## scandium oxide (Sc₂O₃) [C2/m], neutral V_Sc, under scandium-rich conditions
ML-r2SCAN results
formation energy: 13.09 eV

## interface between Ga₃Ni and HfSiO₄, with 7 O/nm² at the interface
ML-r2SCAN results
remark: a learned potential made the glass
unrelaxed work of separation: 1.82 J/m²